# Machine-learning estimates for real and hypothetical materials

According to ML-r2SCAN, Hf3Co2Pd5Au10 in P4/mmm has a bulk resistivity at room temperature of 25.0 μΩ·cm.

According to ML-r2SCAN, the In_Pd + Pd_In antisite pair in MnPd6In in P4/mmm (charge: 0) has a site-exchange energy for two neighboring atoms of 0.50 eV.

According to ML-r2SCAN+rVV10, an YAg (100)/TiN (100) stack (remark: this method failed a lab check) has a work of separation per unit area of 2.03 J/m2.

According to ML-r2SCAN+rVV10, a HoRh (110)/In2S3 (001) stack (remark: this method failed a lab check) has a work of separation per unit area of 1.95 J/m2.

According to ML-r2SCAN+U+rVV10, FeCu2(BO3)2 in R3 (remark: without LO-TO splitting) has a highest phonon wavenumber at q = 0 (without LO–TO splitting) of 1262 cm-1.

At the ML-r2SCAN level, the (112) surface of Mn3RuO4 in I4/mmm shows a γ_surf of 1.17 J/m2.

According to ML-r2SCAN+rVV10 with HSE06 band edges, the Cu3Au (111)–SiO2 (110) (rutile type) interface has an electron injection barrier of 3.37 eV.

According to an ML model of the study of adsorption in HSE06 (starting from r2SCAN's structures), the (001) surface of Pr2Pt5B4 in C2/m has an oxygen adsorption energy calculated with the HSE06 hybrid functional of -1.01 eV.

At the ML-r2SCAN level, amorphous SiO2/HfO2 with an oxide layer of 75% Li and 25% Ag (remark: a learned potential made the glass; this method failed a lab check; the HfO2 is largely crystalline) shows a threshold voltage shift ΔVth of -1.050 V.

At the ML-r2SCAN level, LaIr2Ga3Al6 in P6/mmm shows an estimated electronic band gap of 0.00 eV.

At the ML-r2SCAN level, MoSi63 in P-43m shows an estimated electronic band gap of 0.44 eV.

At the ML-RPBE level, the (102) face of AlSrTl2 in Amm2 shows a ΔE_N (RPBE) of -0.47 eV.